# Neural-network predictions for possibly hypothetical materials

crystal, space group, case, method, remark, result
Sc2S, P4/nmm, -, ML-r2SCAN+rVV10, -, B0 87 GPa
a-Al0.5La0.5O1.09N0.27/4H-SiC, -, -, ML-r2SCAN with hybrid band edges, a learned potential made the glass; this method failed a lab check, CBO (barrier for electrons) 0.52 eV
K3AmF7, Cm, -, ML-r2SCAN and HSE06, -, εs 6.6
InHfSbS5, Cm, -, ML-r2SCAN+rVV10, -, orientation-averaged linear expansion coefficient α(300 K) 12.2 10⁻⁶/K
HfSiO4(101) on top of Cu(110), -, -, ML-r2SCAN+rVV10, this method failed a lab check, work of separation (WoS) 1.53 J/m²
"MoGe2(001)/K2PtS2(013) interface, coincidence cell 2", -, -, ML-r2SCAN+rVV10 with HSE06 band edges, this method failed a lab check, n-type SBH 0.74 eV
largely disordered Sc3Ir gate on a-HfO2, -, -, ML-r2SCAN, a learned potential made the glass, unrelaxed work of separation 4.24 J/m²
LiBeP, P4/nmm, S incorporated on the P sublattice, ML-r2SCAN with HSE06 band edges, further charges may be stable, trap level Et − Ev (0/−1) 1.96 eV
PbNi2O4(001) surface, Pnma, -, ML-r2SCAN, -, surface formation energy 1.00 J/m²
Sr2ZnN2, I4/mmm, Li on Zn's site, ML-r2SCAN with HSE06 band edges, further charges may be stable, trap level Et − Ev (0/−1) 0.26 eV
YPO4, I4_1/amd, N incorporated on the O sublattice, ML-r2SCAN with HSE06 band edges, further charges may be stable, trap level Et − Ev (0/−1) 2.92 eV
β-Al1.25Ga0.75O3/β-Al1.5Ga0.5O3 on β-Ga2O3(010), -, -, an ML model of a dielectric-dependent hybrid+SOC, this method failed a lab check, hole barrier from the first layer into the second layer 0.07 eV
TiVSb, Pmmn, -, ML-r2SCAN, -, electrical resistivity at 300 K 73 uOhm cm
Ru(PH3)2F4·2NH3, Cmce, -, ML-r2SCAN+rVV10, -, B0 19.2 GPa
NbPt2/Ga2AsP(110) stack, -, -, ML-r2SCAN, -, interface energy 0.93 J/m²
Y6Be4Al5Zn2Au5, P2_1/m, -, ML-r2SCAN, -, Drude plasma frequency 3.02 eV